These calculated values have been blurred a little, so none is exact

α-alumina, nitrogen atom occupying an oxygen lattice site next to a hafnium atom occupying an aluminum lattice site
functional: approximate HSE06
E(+/0) - E_VBM: 2.57 eV

β-Ga2O3 (space group C2/m), F on O's site next to a vacancy of Ga
functional: approximate HSE06
remark: the host may rearrange around v_Ga(-2); v_Ga can rearrange into a lower defect
binding energy of the complex for (F_O–V_Ga)^- from F_O^+ + V_Ga^2- (> 0 is attractive): 1.6 eV

wurtzite AlN (space group P63mc), Ti on Al's site next to Zr on Al's site
functional: approximate HSE06
binding energy of the complex for (Ti_Al–Zr_Al)^2- from Ti_Al^- + Zr_Al^- (> 0 is attractive): 0.54 eV

ferroelectric orthorhombic hafnium oxide, strontium atom occupying a hafnium lattice site next to a carbon atom occupying an oxygen lattice site
functional: approximate HSE06
remark: C_O–Sr_Hf(+4) has rearranged away from the named sites; C_O–Sr_Hf(+4) may not be converged
E(4+/+) - E_VBM: 3.24 eV

boron arsenide (space group F-43m, #216), interstitial hafnium (Hf_i) diffusion, zinc-blende, net charge 0
functional: approximate r²SCAN
3D migration barrier: 2.05 eV

silicon-I, aluminum-vacancy complex
functional: approximate HSE06
E(+/0) - E_VBM: -0.13 eV

iridium (space group Fm-3m, #225), interstitial fluorine (F_i) diffusion, fcc
functional: approximate r²SCAN
3D migration barrier: 1.77 eV

hexagonal gallium nitride, sulfur atom occupying a nitrogen lattice site next to an arsenic atom occupying a nitrogen lattice site
functional: approximate HSE06
E(2+/+) - E_VBM: 0.19 eV

3C-silicon carbide, oxygen atom occupying a carbon lattice site next to an aluminum atom occupying a silicon lattice site
functional: approximate HSE06
binding energy of the complex for (Al_Si–O_C)^+ from Al_Si^- + O_C^2+ (> 0 is attractive): 1.19 eV

titanium nitride (space group Fm-3m, #225), vacancy-mediated rhenium diffusion on the titanium sublattice, rock-salt
functional: approximate r²SCAN
3D migration barrier: 4.6 eV

ordered Hf0.5Zr0.5O2 (space group Pc, #7), yttrium atom occupying a hafnium lattice site next to a strontium atom occupying a hafnium lattice site, alloy in an ordered configuration
functional: approximate HSE06
binding energy of the complex for neutral defects (> 0 is attractive): -0.07 eV

β-Si3N4 (space group P63/m), Mg on Si's site next to Mg on Si's site
functional: approximate HSE06
remark: the host may rearrange around Mg_Si–Mg_Si(0)
binding energy of the complex for (Mg_Si–Mg_Si)^0 from Mg_Si^0 + Mg_Si^0 (> 0 is attractive): 1.82 eV

magnesium oxide (space group Fm-3m, #225), nitrogen atom occupying an oxygen lattice site next to a fluorine atom occupying an oxygen lattice site
functional: approximate HSE06
binding energy of the complex for (F_O–N_O)^2+ from F_O^+ + N_O^+ (> 0 is attractive): -0.49 eV

α-quartz silica, sulfur atom occupying an oxygen lattice site next to a gallium atom occupying a silicon lattice site
functional: approximate HSE06
binding energy of the complex for neutral defects (> 0 is attractive): 2.02 eV

2H-tungsten diselenide (space group P6_3/mmc, #194), selenium divacancy
functional: approximate HSE06
binding energy of the complex for (V_Se–V_Se)^0 from V_Se^0 + V_Se^0 (> 0 is attractive): 0.87 eV

cubic Y2O3 (space group Ia-3), Si on Y's site next to Si on Y's site
functional: approximate HSE06
E(3+/2+) - E_VBM: 0.62 eV

gallium phosphide (space group F-43m, #216), interstitial chromium (Cr_i) diffusion, zinc-blende, singly positive, unpaired electrons: 5
functional: approximate r²SCAN
3D migration barrier: 0.84 eV

InGaZnO4 (space group P2/m), Hf on In's site next to a vacancy of Zn, an ordered alloy
functional: approximate HSE06
remark: the host may rearrange around Hf_In–v_Zn(+2); a lower state of Hf_In–v_Zn(+2) may be missing; the host may rearrange around v_Zn(+1); a lower state of v_Zn(+1) may be missing
binding energy of the complex for p-type limit, EF = Ev (> 0 is attractive): -0.6 eV

CdTe (space group F-43m), P migration by the interstitial mechanism, zinc-blende, charge -1
functional: approximate r²SCAN
remark: In r2SCAN, at the highest saddle, a mostly filled level lies 0.28 eV above the host's conduction edge, so with that method's gap the defect may not hold this charge there
3D migration barrier: 0.79 eV

zincblende indium phosphide, indium vacancy next to a phosphorus-on-indium antisite defect
functional: approximate HSE06
remark: P_In–v_In can rearrange into a lower defect; v_In can rearrange into a lower defect
binding energy of the complex for (P_In–V_In)^- from P_In^2+ + V_In^3- (> 0 is attractive): 1.81 eV

hexagonal La2O3 (space group P-3m1), Si on La's site next to interstitial H
functional: approximate HSE06
binding energy of the complex for (Si_La–H_i)^2- from Si_La^- + H_i^- (> 0 is attractive): 0.08 eV

diamond-cubic germanium, sulfur substitutional next to an arsenic substitutional
functional: approximate HSE06
binding energy of the complex for p-type limit, EF = Ev (> 0 is attractive): -0.07 eV

bixbyite indium oxide, indium vacancy next to a hafnium atom occupying an indium lattice site
functional: approximate HSE06
remark: Hf_In–v_In(+2) can rearrange into a lower defect; the host may rearrange around Hf_In–v_In(+2); the host may rearrange around v_In(+1)
binding energy of the complex for (Hf_In–V_In)^2+ from Hf_In^+ + V_In^+ (> 0 is attractive): 0.12 eV

hexagonal boron nitride, carbon atom occupying a nitrogen lattice site next to a carbon atom occupying a boron lattice site
functional: approximate HSE06
binding energy of the complex for (C_B–C_N)^- from C_B^0 + C_N^- (> 0 is attractive): 1 eV